Learned estimates of DFT results for possibly hypothetical materials

ML-PBEsol predicts that CaNi5 (P6/mmm) has an electron-phonon resistivity at 300 K of 10 μΩ-cm.

ML-r²SCAN gives Au2Pd3Sr (Cm) a Drude plasma frequency of 3.6 eV.

ML-r²SCAN predicts that the (0001) face of FeGe3Ni5 (P6_3/mcm) has a surface formation energy of 1.3 J/m2.

ML-HSE06 predicts that LuWO4Cl (P4/nmm) has an optical permittivity ε_opt of 3.2.

ML-HSE06 with spin–orbit coupling predicts that the junction between Al0.6875Ga0.3125As0.375Sb0.625 and In0.3125Al0.25Ga0.4375As, coherently strained to (001)-oriented GaSb (remark: this method failed a lab check) has a conduction band discontinuity ΔEc (positive if higher in In0.3125Al0.25Ga0.4375As) of -0.8 eV.

ML-r²SCAN predicts that Ca3Ge5MgO14 (P321) has a compression modulus of 104 GPa.

ML-PBEsol predicts that Cu4RbSeTe2 (P4/mmm) has a compression modulus of 41 GPa.

ML-r²SCAN predicts that Mg8PdPt2 (C2/m) has an estimated VBM–CBM gap of 0.0 eV.